Surrogate-model predictions

lithium phosphide (10-10) grown on hexagonal silicon nitride (10-10) by estimated r²SCAN+rVV10 → separation work 2.3 J m-2
indium oxide (110) (bixbyite type) with a zinc(0001) overlayer by estimated r²SCAN+rVV10 (remark: this method failed a lab check: a work of adhesion's change between two substrates) → ideal work of separation (W_sep) 1.24 J m-2
nickel disilicide (110) grown on VIr3(110) by estimated r²SCAN+rVV10 → separation work 4.82 J m-2
Sr3SnO(100) grown on calcium metaantimonate (10-12) by estimated r²SCAN+rVV10 (remark: this method failed a lab check: work of separation) → separation work 2.56 J m-2
sodium(100) grown on zinc antimonate (100) by estimated r²SCAN+rVV10 (remark: this method failed a lab check: work of separation) → separation work 2.26 J m-2
Fm-3m Ag(100) on Immm Rb2PtS2(001) by estimated r²SCAN+rVV10 (remark: this method failed a lab check: work of separation) → separation work 0.42 J m-2
P63/mmc Mg(10-10) on Cmcm CrB(111) by estimated r²SCAN+rVV10 → separation work 2.48 J m-2
P4/nmm Ta2Se(001) on P63/mmc Zn(10-10) by estimated r²SCAN+rVV10 → separation work 0.63 J m-2
iron platinum (001) grown on SrPd5(10-10) by estimated r²SCAN+rVV10 → separation work 3.78 J m-2
Ti6Ge5(010) grown on barium fluoride (110) by estimated r²SCAN+rVV10 (remark: this method failed a lab check: work of separation) → separation work 1.21 J m-2
nickel antimonide (0001) grown on silver thioarsenite (11-20) by estimated r²SCAN+rVV10 (remark: this method failed a lab check: work of separation) → separation work 1.8 J m-2
C2/m Ga4GeO8(20-1) on Fm-3m KH(100) by estimated r²SCAN+rVV10 → separation work 0.55 J m-2
RuAl(110) on IrO2(100) (rutile structure) by estimated r²SCAN+rVV10 (remark: this method has passed no lab check, and failed one on pairs that react) → ideal work of separation (W_sep) 3.57 J m-2
erbium antimonide (100) grown on barium zirconate (110) by estimated r²SCAN+rVV10 (remark: this method failed a lab check: work of separation) → separation work 1.12 J m-2
Nb3B4(001) grown on molybdenum(110) by estimated r²SCAN+rVV10 → separation work 4.71 J m-2
Pnma NiSi(111) on Cmcm Fe3Al2Si4(001) by estimated r²SCAN+rVV10 → separation work 3.79 J m-2
Cu2CdSiTe4(001) grown on rubidium fluoride (100) by estimated r²SCAN+rVV10 → separation work 0.22 J m-2
FeB-type hafnium monosilicide (210) with a rhenium(0001) overlayer by estimated r²SCAN+rVV10 (remark: this method has passed no lab check, and failed one on pairs that react) → ideal work of separation (W_sep) 4.3 J m-2
X2 oxyorthosilicate-type yttrium orthosilicate (001) with a hafnium(0001) overlayer by estimated r²SCAN+rVV10 (remark: this method failed a lab check: a work of adhesion's change between two substrates) → ideal work of separation (W_sep) 1.8 J m-2
Fd-3m YIr2(110) on P63/mcm Ti5Si3(10-10) by estimated r²SCAN+rVV10 → separation work 5.9 J m-2
lanthanum monosulfide (100) grown on AgIn5Se8(001) by estimated r²SCAN+rVV10 (remark: this method failed a lab check: work of separation) → separation work 1.05 J m-2
F-43m LiZnN(110) on R-3 Ba2BiSbO6(10-14) by estimated r²SCAN+rVV10 → separation work 1.8 J m-2
C2/m Ni3Sn4(100) on Pm-3m Cu3Au(100) by estimated r²SCAN+rVV10 → separation work 2.93 J m-2
lithium chloride (100) grown on silicon disulfide (010) by estimated r²SCAN+rVV10 → separation work 0.16 J m-2
P4/mmm TiAl(101) on R-3 CaPtF6(01-12) by estimated r²SCAN+rVV10 (remark: this method failed a lab check: work of separation) → separation work 3.91 J m-2
platinum(110) grown on LiPd(10-10) by estimated r²SCAN+rVV10 → separation work 3.92 J m-2
carbon(111) (diamond type) with a silver(001) overlayer by estimated r²SCAN+rVV10 (remark: this method failed its lab check) → ideal work of separation (W_sep) 0.94 J m-2
Sc(0001) on ZrO2-ended BaZrO3(001) (cubic perovskite structure) by estimated r²SCAN+rVV10 (remark: this method failed a lab check: a work of adhesion's change between two substrates) → ideal work of separation (W_sep) 1.83 J m-2
tungsten carbide (10-10) grown on palladium disulfide (001) by estimated r²SCAN+rVV10 (remark: this method failed a lab check: work of separation) → separation work 0.83 J m-2
MnP-type nickel monosilicide (011) with an iridium(001) overlayer by estimated r²SCAN+rVV10 (remark: this method has passed no lab check, and failed one on pairs that react) → ideal work of separation (W_sep) 4.81 J m-2
YGe(111) grown on boron arsenate (100) by estimated r²SCAN+rVV10 (remark: this method failed a lab check: work of separation) → separation work 1.68 J m-2
scandium monotelluride (10-11) grown on rhodium(111) by estimated r²SCAN+rVV10 → separation work 3.6 J m-2